Surrogate-model predictions

When P63/mmc Ti3AlC2(0001) on F-43m InP(111)A is calculated with ML-estimated r²SCAN+rVV10 (remark: this method failed a lab check: work of separation), the work of separation is 3.33 J/m².

We ran ML-estimated r²SCAN+rVV10 on the Y$_{3}$Ge$_{5}$(001) (Fdd2)/Cd(10$\bar{1}$0) (P6$_{3}$/mmc) interface and found that its work of separation is 1.33 J/m².

When the PrOCl(001) (P4/nmm)/LaSF(001) (P4/nmm) interface is calculated with ML-estimated r²SCAN+rVV10, the work of separation is 0.89 J/m².

We ran ML-estimated r²SCAN+rVV10 on the HoHg(100) (Pm$\bar{3}$m)/Rb$_{2}$ZnCl$_{4}$(001) (Pnma) interface (remark: this method failed a lab check: work of separation) and found that its work of separation is 0.68 J/m².

We ran ML-estimated r²SCAN+rVV10 on P-3m1 Ni2In3(0001) on P63/mmc Zr3Al3C5(0001) and found that its work of separation is 1.94 J/m².

We ran ML-estimated r²SCAN+rVV10 on the Mo$_{2}$B(101) (I4/mcm)/Ti$_{3}$Al(10$\bar{1}$0) (P6$_{3}$/mmc) interface and found that its work of separation is 4.84 J/m².

We ran ML-estimated r²SCAN+rVV10 on Sc(0001)/La$_{2}$O$_{3}$(0001) (remark: this method failed a lab check: a work of adhesion's change between two substrates) and found that its work of separation is 1.8 J/m².

We ran ML-estimated r²SCAN+rVV10 on the Ta$_{2}$C(01$\bar{1}$1) (P$\bar{3}$m1)/YSb(100) (Fm$\bar{3}$m) interface and found that its work of separation is 1.87 J/m².